Properties predicted by machine learning for possibly hypothetical materials

Calculations on BaLaPd2Sb2 in P-3m1 with ML-r2SCAN+rVV10 yield a ρ × λ (best axis) of 22.2 ×10⁻¹⁶ Ω m².
With ML-r2SCAN, we obtain for Ba2Pd3MnSb4 in P-4m2 a ρ × λ (best axis) of 18.4 ×10⁻¹⁶ Ω m².
With ML-r2SCAN, we obtain for La2Ga3Co5Sn3PAu4 in P1 a ρ × λ (best axis) of 21.2 ×10⁻¹⁶ Ω m².
Calculations on TiRh2Sn2 in Pmmn with ML-r2SCAN yield a ρ × λ (best axis) of 14.4 ×10⁻¹⁶ Ω m².
With ML-r2SCAN, we obtain for Cr12P2Ir9Rh4W in I4/mmm a ρ × λ (best axis) of 12.4 ×10⁻¹⁶ Ω m².
With ML-r2SCAN, we obtain for Ta9Mn7Si15Ge7 in P-6m2 a ρ × λ (best axis) of 25.0 ×10⁻¹⁶ Ω m².
With ML-r2SCAN, we obtain for BaIrCd2In4 in R-3m a ρ × λ (best axis) of 15.0 ×10⁻¹⁶ Ω m².
With ML-r2SCAN, we obtain for PrAs4Al8 in I4/mmm a ρ × λ (best axis) of 15.6 ×10⁻¹⁶ Ω m².
With ML-r2SCAN, we obtain for LaNi3Ag in P21/m a ρ × λ (best axis) of 16.9 ×10⁻¹⁶ Ω m².
Calculations on Tb3Au4Sn4 in Immm with ML-r2SCAN yield a ρ × λ (best axis) of 25.0 ×10⁻¹⁶ Ω m².
With ML-r2SCAN, we obtain for K2Mg3NaF12 in R-3m a ρ × λ (best axis) of 64.6 ×10⁻¹⁶ Ω m².
With ML-r2SCAN, we obtain for LaB2C2 in I4/mcm a ρ × λ (best axis) of 15.1 ×10⁻¹⁶ Ω m².
With ML-r2SCAN, we obtain for Mg2In9Ga in P4/mmm a ρ × λ (best axis) of 9.9 ×10⁻¹⁶ Ω m².
Calculations on InCl6Ge6 in P6/mmm with ML-r2SCAN yield a ρ × λ (best axis) of 39.9 ×10⁻¹⁶ Ω m².
Calculations on Mo2Mg4Pt3 in P-1 with ML-r2SCAN yield a ρ × λ (best axis) of 14.4 ×10⁻¹⁶ Ω m².
With ML-r2SCAN, we obtain for Y2Au5In3 in Ibam a ρ × λ (best axis) of 15.8 ×10⁻¹⁶ Ω m².